Neural-network predictions for materials that may not exist.

Calculations on CdTh4Te3 in Im-3m with ML-r2SCAN+rVV10 yield an ωp of 3.6 eV.